Estimates for ideal, clean interfaces

crystal & functional & remark & work of separation [J/m²] \\
\hline
cubic ScSb(100)/orthorhombic HfGe$_2$(001) stack & ML-predicted r2SCAN+rVV10 & - & 1.26 \\
monoclinic Co$_2$Al$_9$(101)/cubic PbS(110) stack & ML-predicted r2SCAN+rVV10 & this method failed a lab check: work of separation & 1.29 \\
cubic ScAl$_3$(100)/cubic NiAl(110) stack & ML-predicted r2SCAN+rVV10 & - & 2.84 \\
hexagonal AuSn(10$\bar{1}$1)/cubic ThRh$_3$(110) stack & ML-predicted r2SCAN+rVV10 & - & 3.52 \\